Estimated by a model fitted to DFT

Crystal, System, Theory, Remark, Result
baddeleyite (ZrO2), O interstitial immediately neighbouring substitutional As on the O site, ML-HSE06, shallow levels aren't counted, thermodynamic +5/+3 level above the valence band 1.33 eV
α-Al2O3, Cd at a site normally held by Al paired with Ti substituting for Al at nearest-neighbour distance, surrogate HSE06, -, binding energy for all-neutral constituents 3.72 eV